Crystal & Space group & System & Functional & Remark & Result \\
\hline
PtGeSe & No. 29 & V$_{Se}$ defect, in the growth limit that most favours this defect & ML-r2SCAN with HSE06 band edges & further charges may be stable & ΔH$_f$ (E$_F$ = E$_{VBM}$ + E$_g$/2) 1.88 eV \\
CaGd$_2$S$_2$F$_4$ (101) & No. 2 & - & ML-r2SCAN meta-GGA & - & surface formation energy 0.64 J/m2 \\